{"formula": "hexagonal perovskite rubidium nickel trichloride", "case": "(11-20) face, from the bulk band edges", "xc": "ML-r²SCAN+U+rVV10", "ionization potential [eV]": 7.3}
{"formula": "barium metatitanate", "sg": "P2_1/m, monoclinic", "case": "(100) face, from the bulk band edges", "xc": "ML-DFT (r2SCAN)", "ionization potential [eV]": 5.2}
{"formula": "AgSbOSe", "sg": "R-3", "case": "(0001) surface, from the bulk band edges", "xc": "ML-DFT (r2SCAN)", "ionization potential [eV]": 4.9}
{"formula": "zinc metavanadate", "sg": "Ccce, orthorhombic", "case": "(001) face, from the bulk band edges", "xc": "ML-hybrid DFT (HSE06)", "ionization potential [eV]": 8.1}
{"formula": "neodymium orthotantalate", "sg": "C2/c, monoclinic", "case": "(11-2) face, from the bulk band edges", "xc": "ML-DFT (r2SCAN)", "remark": "4f levels left out", "ionization potential [eV]": 7.3}
{"formula": "ZnSb", "sg": "Pbca", "case": "(001) surface, from the bulk band edges", "xc": "ML-hybrid DFT (HSE06)", "ionization potential [eV]": 4.5}
{"formula": "wolframite nickel tungsten oxide", "case": "(121) face, from the bulk band edges", "xc": "ML-r²SCAN+U", "ionization potential [eV]": 7.8}
{"formula": "neodymium sesquioxide", "sg": "P2_1/c, monoclinic", "case": "(010) face, from the bulk band edges", "xc": "ML-DFT (r2SCAN)", "remark": "4f levels left out", "ionization potential [eV]": 4.7}